La5SiSnAuC7 (space group No. 12) by ML-r2SCAN meta-GGA -> min. plasma freq. 1.7 eV
Zn3BeO4 (space group No. 121) by ML-r2SCAN meta-GGA -> ε_ionic 5